ML-DFT-r2SCAN predicts that CaTi2Pd4Sb4 (calcium titanium palladium antimonide) (I-42m, no. 121) has a formation energy of -0.7 eV atom⁻¹.

ML-DFT-r2SCAN gives CrNiRhIr intermetallic (Pmm2, no. 25) a formation energy of -0.1 eV atom⁻¹.

ML-r²SCAN+U predicts that BiMn2ScO6 (bismuth manganese scandium oxide) (R3, no. 146) has a formation energy of -2.3 eV atom⁻¹.

ML-r²SCAN+U predicts that ZnAlMoO4 (zinc aluminum molybdenum oxide) (Pnma, no. 62) has a formation energy of -2.4 eV atom⁻¹.

ML-DFT-HSE06 predicts that Sr7Zr6Ge2VO24 (P1, no. 1) has a formation energy of -3.1 eV atom⁻¹.

ML-r²SCAN+U predicts that Mg2NiSn3O6 (P1) has a formation energy of -1.9 eV atom⁻¹.

ML-r²SCAN+rVV10 gives AgZnGeTe6As (Pnma, no. 62) a formation energy of -0.1 eV atom⁻¹.

ML-DFT-r2SCAN predicts that K3Ag2PdF9 (potassium silver palladium fluoride) (P-1, no. 2) has a formation energy of -2.1 eV atom⁻¹.

ML-r²SCAN+rVV10 predicts that K3InCl6 (potassium indium chloride) (P21/c, no. 14) has a formation energy of -2.0 eV atom⁻¹.

ML-DFT-r2SCAN gives Ti2GaSi (Cmce) a formation energy of -0.7 eV atom⁻¹.

ML-DFT-r2SCAN gives Ca4Pt9In24 (P-1) a formation energy of -0.6 eV atom⁻¹.

ML-DFT-r2SCAN predicts that Sc3Ta4ZnPC6 (P4/mmm) has a formation energy of -0.7 eV atom⁻¹.

ML-r²SCAN+rVV10 predicts that HfBi2O4S (P21/c, no. 14) has a formation energy of -2.1 eV atom⁻¹.

ML-DFT-r2SCAN predicts that SrMgTh7O16 (P1) has a formation energy of -3.9 eV atom⁻¹.

ML-DFT-r2SCAN gives Mg8CuAu2 (Immm) a formation energy of -0.3 eV atom⁻¹.

ML-DFT-r2SCAN predicts that La4Ga5Cu5Sn5 intermetallic (C2/m, no. 12) has a formation energy of -0.5 eV atom⁻¹.